ML-r2SCAN+rVV10 predicts that Im3̄m Na(110) grown on Fm3̄m Co₂FeAl(100) (remark: this method failed a lab check) has an interface separation energy of 1.26 J m⁻².
ML-r2SCAN+rVV10 predicts that I4₁/a CaZnF₄(001) grown on I4/mmm RbAgO(110) (remark: this method failed a lab check) has an interface separation energy of 0.51 J m⁻².
ML-r2SCAN+rVV10 gives P6₃/mmc Cr₂AlC(0001) grown on F4̄3m InP(110), fit 3 (remark: this method failed a lab check) an interface separation energy of 3.06 J m⁻².
ML-r2SCAN+rVV10 predicts that R32 Ni₃Se₂(101̄1) grown on Fm3̄m Cu(100) (remark: this method failed a lab check) has an interface separation energy of 1.88 J m⁻².